Predictions of a model fitted to DFT for materials that may not exist (not first-principles results)

ML-r2SCAN+rVV10 run on monoclinic In2W2O7 (110) surface (C2/m) finished: E_vac − E_VBM = 5.7 eV